Learned estimates of DFT results (not calculations):

Within ML-r²SCAN, Sr3AlTi2O9 (strontium aluminum titanium oxide) (space group #164) is found to have a predicted band gap of 0.00 eV.

Li4Rb2Se2S (space group #139) was studied in ML-HSE06, where its predicted band gap equals 3.57 eV.

Within ML-r2SCAN+rVV10, BaAs2S4 (space group #9) is found to have a hole mass of 2.16 m_e.

Within ML-r2SCAN+rVV10, amorphous Y42Si42Ni16 oxide (remark: a learned potential made the glass) is found to have a density of 4.07 g/cm³.

BeZn2O3 (beryllium zinc oxide) (space group #36) was studied in ML-r²SCAN, where its formation energy equals -2.06 eV/atom.

Within ML-r²SCAN, amorphous Si48Al27Zr25 oxynitride with 22% N (remark: a learned potential made the glass) is found to have a static dielectric constant of 9.9.

A neutral vacant hydrogen site in C24H18N6 (space group #2) (H-rich growth conditions) was studied in ML-r²SCAN, where its formation energy equals 1.89 eV.

Within ML-r²SCAN, Ba2Ca8Sn2Pb3 intermetallic (space group #167) (remark: without LO-TO splitting) is found to have a highest zone-center phonon of 204 cm-1.